Estimated by a model fitted to DFT

Formula; Symmetry; System; Functional; Remark; Result
theta-aluminium oxide; -; Se_O–V_Al pair; surrogate hybrid DFT (HSE06); shallow levels aren't counted; transition level above valence band (+3/+2) 1.3 eV
SiC (silicon carbide); F-43m, cubic; silicon-vacancy-assisted migration of silicon-site indium, 3C, q = -1; ML-hybrid DFT (HSE06); -; migration barrier 5.25 eV
monoclinic ZrO2; P21/c; Cu on Zr's site next to Na on Zr's site; ML-hybrid DFT (HSE06); shallow levels aren't counted; transition level above valence band (-1/-2) 1.1 eV
ferroelectric orthorhombic hafnium dioxide; -; Be_Hf–In_Hf pair; ML-predicted hybrid DFT (HSE06); -; binding energy (positive if they attract) (Be_Hf(-2) + In_Hf(-1) → Be_Hf–In_Hf(-3)) -0.07 eV